Estimates for ideal, clean interfaces

ML-predicted r²SCAN+rVV10 gives the orthorhombic ScGe2(021)/orthorhombic RbO(001) interface (remark: this method failed a lab check: work of separation) an interfacial work of separation of 0.45 J/m².
ML-predicted r²SCAN+rVV10 predicts that the tetragonal ZnSnP2(101)/tetragonal ZnCN2(110) interface has an interfacial work of separation of 0.85 J/m².
ML-predicted r²SCAN+rVV10 predicts that the monoclinic TaSe3(10-1)/hexagonal Cd(0001) interface has an interfacial work of separation of 0.4 J/m².
ML-predicted r²SCAN+rVV10 predicts that the hexagonal NbB2(0001)/trigonal IrGe4(0001) interface has an interfacial work of separation of 4.17 J/m².
ML-predicted r²SCAN+rVV10 gives Sr(001) on NiSi(210) (MnP structure) (remark: this method has passed no lab check, and failed one on pairs that react) an interfacial work of separation of 2.23 J/m².
ML-predicted r²SCAN+rVV10 predicts that the α2-Ti3Al(10-10)/orthorhombic PtF4(110) interface (remark: this method failed a lab check: work of separation) has an interfacial work of separation of 7.01 J/m².
ML-predicted r²SCAN+rVV10 predicts that P-3m1 PtSe2(0001) on P-3m1 Er2O2Se(0001) (remark: this method failed a lab check: work of separation) has an interfacial work of separation of 0.56 J/m².
ML-predicted r²SCAN+rVV10 gives the cubic Ba3SnO(100)/tetragonal BaSrTi2O6(110) [perovskite (100)] interface (remark: this method failed a lab check: work of separation) an interfacial work of separation of 2.74 J/m².
ML-predicted r²SCAN+rVV10 gives Fm-3m PaN(111) on Pm-3m LaZn(111) an interfacial work of separation of 2.2 J/m².
ML-predicted r²SCAN+rVV10 gives the fluorite-type PtIn2(111)/fluorite CaF2(111) interface (remark: this method failed a lab check: work of separation) an interfacial work of separation of 0.33 J/m².
ML-predicted r²SCAN+rVV10 predicts that the rutile IrO2(100)/SiC(110) [F-43m] interface (remark: this method failed a lab check: work of separation) has an interfacial work of separation of 6.43 J/m².
ML-predicted r²SCAN+rVV10 predicts that Pt(001) deposited on YTaO4(010) (remark: this method failed a lab check: a work of adhesion's change between two substrates) has an interfacial work of separation of 0.85 J/m².
ML-predicted r²SCAN+rVV10 gives the bcc Na(110)/orthorhombic PtGe(001) interface an interfacial work of separation of 1.58 J/m².
ML-predicted r²SCAN+rVV10 gives the oP10-CrB4(101)/cubic YIr2(100) interface an interfacial work of separation of 4.11 J/m².
ML-predicted r²SCAN+rVV10 gives the cubic CdF2(111)/β-K2SO4(100) interface an interfacial work of separation of 0.39 J/m².
ML-predicted r²SCAN+rVV10 gives the cubic VN(100)/cubic LaMg2(100) interface an interfacial work of separation of 1.63 J/m².